Estimates from a network trained on simulations for possibly hypothetical materials.

When Ti3Re2Cu (space group P4/mmm) is calculated with ML-r2SCAN meta-GGA, the current spin polarization is 0 %.